orthorhombic Al2SrSe4 (No. 66) was studied in ML-r²SCAN+rVV10, where its E_CB2 − E_CB1 equals 0.31 eV. Within ML-r²SCAN, rhombohedral PClO6 (No. 148) is found to have an E_CB2 − E_CB1 of 0.59 eV. Within ML-r²SCAN+rVV10, BaGeO(TeO3)2 (C2) is found to have an E_CB2 − E_CB1 of 0.69 eV. Within ML-r²SCAN, GdV3S9 (P21/m) is found to have an E_CB2 − E_CB1 of 0.06 eV.